# Learned estimates of DFT results for known or invented materials

Calculations on Nb2Ni2GaSb (space group I-42d) with ML-DFT (r2SCAN) yield a cohesive energy of 5.0 eV/atom.